ML estimates (not calculations):

Formula	Space group	Theory	Bulk modulus [GPa]
Sr2Ni15Zn2	R-3m	ML-r²SCAN	136
Au1 Ca1 Si3	I4mm, tetragonal	ML-r²SCAN	92